Surrogate-model predictions

{"formula": "monoclinic HfO2", "case": "S on the O site paired with a K interstitial", "xc": "estimated HSE06", "remark": "shallow levels aren't counted", "CBM-referenced depth of ε(0/-1) [eV]": 0.32}
{"formula": "rock-salt MgO", "case": "Mn at an interstitial site and the C-on-Mg substitution on neighbouring sites", "xc": "estimated HSE06", "remark": "shallow levels aren't counted", "transition level below conduction band (+1/0) [eV]": 1.96}